- CsGdTe2 (cesium gadolinium telluride) [R-3m, No. 166]: ML-r²SCAN+rVV10 electron band mass 0.54 m₀
- K2NiTe2 (potassium nickel telluride) [Immm, No. 71], (011) facet: ML-r²SCAN+rVV10 ionization potential (IP) 3.35 eV
- Cu2MgSiTeSe3 [Cm, No. 8], point defect Cd_Mg: ML-r²SCAN with HSE06 band edges (remark: further charges may be stable) E(0/+) - E_VBM 0.01 eV
- Zr5As2Se4 [P-1, No. 2]: ML-r²SCAN+rVV10 estimated Eg 0.00 eV
- VS2–ML TiS3 interface: ML-r²SCAN+rVV10 with HSE06 band edges (remark: this method failed a lab check) Schottky barrier to the conduction band 0.80 eV
- C32H30O8S2 [P-1, No. 2], point defect Li_S: ML-HSE06 hybrid DFT (remark: further charges may be stable) E(-/0) - E_VBM 2.04 eV
- Nb(110)/tungsten carbide-type TaN(10−10): ML-r²SCAN+rVV10 (remark: this method failed a lab check) ideal work of separation 3.82 J/m^2
- film of tetragonal SnF4(001) on orthorhombic AlGaN2(100) [wurtzite (11-20)]: ML-r²SCAN+rVV10 (remark: this method failed a lab check) ideal work of separation 1.16 J/m^2
- Ta2NiO6 homobilayer: ML-r²SCAN+rVV10 (remark: this method failed a lab check) W_sep 0.429 J/m^2
- Ca-Pd-Bi compound CaPd4Bi12 [P-6m2, No. 187]: ML-r²SCAN+rVV10 modulus of rigidity 12.5 GPa
- GeMoSe5 [P21/c, No. 14]: ML-HSE06 hybrid DFT estimated Eg 1.52 eV
- Hf2VZn6CuRh4 [Fmmm, No. 69]: ML-r2SCAN meta-GGA (remark: without LO-TO splitting) top zone-centre optical mode 280 cm-1
- TiAl(101)/Ta-terminated Ta2N(10−11): ML-r²SCAN+rVV10 (remark: this method failed a lab check) ideal work of separation 4.07 J/m^2
- PdIn on H-terminated diamond(001): ML-r2SCAN meta-GGA interfacial energy γ 1.06 J/m^2
- Sr-Ni-Cu compound SrNi3Cu9 [C2/m, No. 12]: ML-r2SCAN meta-GGA estimated Eg 0.00 eV
- Hf2VO6 (hafnium vanadium oxide) [C2/c, No. 15], (20-1) facet, from the bulk band edges: ML-r2SCAN meta-GGA ionization potential (IP) 6.06 eV
- V6CrP2S3O24 [C2, No. 5]: ML-r²SCAN+rVV10 (remark: without LO-TO splitting) top zone-centre optical mode 1238 cm-1
- Ca-Au-Zn-Sn compound Ca2Au4ZnSn3 [P-4m2, No. 115], neutral point defect Vac_Zn, Zn-rich: ML-r2SCAN meta-GGA defect formation enthalpy ΔHf 0.69 eV
- BaLa14Ni4Mo3S7 [Pmmm, No. 47], neutral point defect Vac_Ba, Ba-rich: ML-r2SCAN meta-GGA defect formation enthalpy ΔHf 2.01 eV
- Ca5Mn5Ni3P10Ir2S45 [P-1]: ML-r²SCAN+U electron band mass 10.3 m₀
- GaHfAsO6 [P42nm, No. 102], (110) facet: ML-r2SCAN meta-GGA ionization potential (IP) 7.88 eV
- BaY2Sc6N9 (barium yttrium scandium nitride) [C2/m, No. 12]: ML-r2SCAN meta-GGA modulus of rigidity 106 GPa
- La2O2Se [I4/mmm, No. 139], (001) facet, from the bulk band edges: ML-HSE06 hybrid DFT ionization potential (IP) 6.61 eV
- Ca3Co2Te6 (calcium cobalt telluride) [R-3c, No. 167]: ML-r2SCAN meta-GGA modulus of rigidity 19.9 GPa